These calculated values have been blurred a little, so none is exact

{"formula": "HfO2", "sg": "P21/c", "case": "vacancy-mediated Mg diffusion, monoclinic, on Hf's site, paired with a vacancy of Hf, charge -6", "xc": "approximate HSE06", "remark": "The guest and the vacancy have formal charges of one sign, so they may repel, and be kept together only by the definition", "migration enthalpy (along [0 0 1]) [eV]": 2.28}
{"formula": "alpha-quartz SiO2", "sg": "P3221", "case": "substitutional magnesium on the silicon sublattice paired with a F_i interstitial", "xc": "approximate HSE06", "remark": "Mg_Si–F_i(+2) can rearrange into a lower defect; the host may rearrange around Mg_Si–F_i(+2); Mg_Si–F_i can rearrange into a lower defect; the host may rearrange around Mg_Si(+1); a lower state of Mg_Si(+1) may be missing; F_i(+1) can rearrange into a lower defect; F_i can rearrange into a lower defect", "binding energy (attraction positive) for Mg_Si(+1) + F_i(+1) → Mg_Si–F_i(+2) [eV]": 0.89}
{"formula": "4H-SiC", "case": "S on C's site next to a vacancy of C", "xc": "approximate HSE06", "remark": "S_C–v_C(+4) may not be converged", "E(+4/+3) − E_VBM [eV]": 0.77}
{"formula": "diamond cubic Si", "case": "complex of tellurium substituting for silicon and an oxygen atom at an interstitial site", "xc": "approximate HSE06", "binding energy (attraction positive) for Te_Si(0) + O_i(0) → Te_Si–O_i(0) [eV]": 0.15}